Calculated results with some random noise added

| Compound | Symmetry | Case | Theory | Remark | Result |
|---|---|---|---|---|---|
| SiGe | F-43m | interstitial calcium diffusion, ordered zinc-blende, charge +2 | approximate r2SCAN | - | hopping barrier for long-range diffusion (in all three dimensions) 1.59 eV |
| Sc2O3 | Ia-3 | Ru migration by the interstitial mechanism, bixbyite, charge +1, unpaired electrons: 1 | approximate r2SCAN | - | migration energy (in all three dimensions) 2.4 eV |
| La2O3 | P-3m1 | Ge on interstitial sites, q = 0, hexagonal | approximate HSE06 | The lowest form's or the saddle's largest moves, in the smaller cell and then in HSE06, add up to over 0.8 Å, so HSE06's value is less sure | kinetic barrier to long-range diffusion (within the (0 0 1) plane) 1.09 eV |
| Co | P63/mmc | He interstitial, hcp | approximate r2SCAN | - | kinetic barrier to long-range diffusion (in all three dimensions) 0.35 eV |